# Values estimated by a neural network

formula  symmetry  method  DOS effective mass md* of the conduction band [mₑ]
In2SiS  I-42d  ML-r²SCAN+rVV10  0.095
SrCa₂Sc₆O₁₂  P3̄, trigonal  ML-r2SCAN meta-GGA  2.22